Estimated by a model fitted to DFT

estimated r2SCAN+rVV10 gives I41/a CaZnF4(001) on I41/a AgTcO4(001) a work of separation of 0.8 J/m².